ML-r2SCAN predicts that orthorhombic Sr-Mg-Cu-Ru compound Sr₄Mg₄CuRu₃ (No. 51) has a least unscreened plasma energy over polarisations of 1.80 eV.
ML-r2SCAN gives trigonal Y₁₀Fe₁₆Cu₂Ag₃Ru (No. 164) a reflectance (450 nm) of 50.5 %.